# Predictions of a model fitted to DFT (not simulated directly)

[ML-r²SCAN shifted to the HSE06 gap] MgAu2O4 [I41/a]: Abbe number = 13
[ML-r²SCAN shifted to the HSE06 gap] KZnAlF₆ [No. 225]: Abbe number = 122
[ML-r²SCAN shifted to the HSE06 gap] Rb₂AgBiF₆ [No. 1]: Abbe number = 38
[ML-r²SCAN+rVV10 shifted to the HSE06 gap] O₄H₁₄Cl₂N₂ [No. 14]: Abbe number = 60
[ML-r²SCAN shifted to the HSE06 gap] TlAg₂PS₄ [No. 121]: Abbe number = 10
[ML-r²SCAN with independent particles and HSE06's gap] Y₃IrO₆ [No. 73]: Abbe number = 26
[ML-r²SCAN shifted to the HSE06 gap] BaSO3 [R3c]: Abbe number = 46
[ML-r²SCAN+rVV10 shifted to the HSE06 gap] Cs2NaPuCl6 [Fm-3m]: Abbe number = 58
[ML-r²SCAN+rVV10 shifted to the HSE06 gap] C₁₂H₁₆CdN₁₂O₁₆Rb₂ [No. 12]: Abbe number = 45
[ML-r²SCAN+rVV10 shifted to the HSE06 gap] C₁₂H₁₀Ag₂O₆ [No. 15]: Abbe number = 26
[ML-r²SCAN shifted to the HSE06 gap] Na₂TaB₃O₈ [No. 14]: Abbe number = 48
[ML-r²SCAN+U shifted to the HSE06 gap] monocalcium aluminate [No. 74]: Abbe number = 63
[ML-r²SCAN+rVV10 shifted to the HSE06 gap] Cs₂TlBiCl₆ [No. 14]: Abbe number = 12
[ML-r²SCAN shifted to the HSE06 gap] Sb2O2S [P21/m]: Abbe number = 11
[ML-r²SCAN shifted to the HSE06 gap] Cs₂CrH₅ [No. 123]: Abbe number = 26
[ML-r²SCAN+rVV10 shifted to the HSE06 gap] Rb₁₆MnAl₂Au₃Cl₂₀ [No. 5]: Abbe number = 23
[ML-r²SCAN shifted to the HSE06 gap] BaSr5O6 [C2/m]: Abbe number = 35
[ML-r²SCAN+rVV10 shifted to the HSE06 gap] B₄₀H₂₆Br₂ [No. 5]: Abbe number = 21
[ML-r²SCAN+rVV10 shifted to the HSE06 gap] Rb₂ZnS₂ [No. 72]: Abbe number = 21
[ML-r²SCAN shifted to the HSE06 gap] Lu₂Mo₃S₁₂ [No. 15]: Abbe number = 7
[ML-r²SCAN shifted to the HSE06 gap] Li₇Mn₂Be₂BO₁₁ [No. 4]: Abbe number = 20
[ML-r²SCAN+rVV10 shifted to the HSE06 gap] Cs₆Rb₂Mg₄Sn₃GeCl₂₄ [No. 129]: Abbe number = 13
[ML-r²SCAN shifted to the HSE06 gap] RbEuIn₂SiTe₂O₁₃ [No. 15]: Abbe number = 26
[ML-r²SCAN+U+rVV10 shifted to the HSE06 gap] MgSr₅I₁₂ [No. 12]: Abbe number = 24
[ML-r²SCAN+rVV10 shifted to the HSE06 gap] C6H4Br2N2O [C2/c]: Abbe number = 21
[ML-r²SCAN shifted to the HSE06 gap] plutonium(IV) selenite [No. 14]: Abbe number = 17
[ML-r²SCAN shifted to the HSE06 gap] NaLaFeH6 [P3m1]: Abbe number = 15
[ML-r²SCAN shifted to the HSE06 gap] GdAgTi2O6 [Pmn21]: Abbe number = 18
[ML-r²SCAN shifted to the HSE06 gap] Na₃U₃O₉(AsO₄) [No. 161]: Abbe number = 27
[ML-r²SCAN with independent particles and HSE06's gap] B₂SbPbClO₅ [No. 164]: Abbe number = 21
[ML-r²SCAN shifted to the HSE06 gap] MgGa2GeO6 [C2/c]: Abbe number = 42
[ML-r²SCAN+U+rVV10 shifted to the HSE06 gap] Rb₃Na₂Ta₃VI₉Br₄ [No. 2]: Abbe number = 11